compound; theory; remark; Young's modulus [GPa]
Ni–B–N–H glass (14 at.% Ni, 36 at.% B, 12 at.% N and 38 at.% H, 1.856 g/cm3); ML-r2SCAN+rVV10; a learned potential made the glass; 108
Ba₀.₇₄B₀.₂₆Ox glass; ML-r2SCAN+rVV10; a learned potential made the glass; 39
Zr–B–C glass (33 at.% Zr, 42 at.% B and 25 at.% C, 2.112 g/cm3); ML-r2SCAN+rVV10; a learned potential made the glass; 200
amorphous Sn47Zn40Hf7Ga6 oxide; ML-r2SCAN+rVV10; a learned potential made the glass; 120
Ga₀.₆Sn₀.₂₁Si₀.₁₄Ge₀.₀₅Ox glass; ML-r2SCAN+rVV10; a learned potential made the glass; 109
Si₀.₆₄B₀.₂₃P₀.₁₃Ox glass; ML-r2SCAN+rVV10; a learned potential made the glass; 52
amorphous Pt85Zr15 oxynitride with 12% N; ML-r2SCAN+rVV10; a learned potential made the glass; 88
Hf₀.₅₁Ti₀.₂₈La₀.₂₁Ox glass; ML-r2SCAN+rVV10; a learned potential made the glass; 121
amorphous B52Ca41Ta7 oxide; ML-r2SCAN+rVV10; a learned potential made the glass; 65
amorphous Hf76Cr15P9 oxynitride with 50% N; ML-r2SCAN+rVV10; a learned potential made the glass; 156
Nb₀.₆₄Y₀.₁₈Si₀.₁Mg₀.₀₈Ox glass; ML-r2SCAN+rVV10; a learned potential made the glass; 81
Al₀.₇Na₀.₃Ox glass; ML-r2SCAN+rVV10; a learned potential made the glass; 96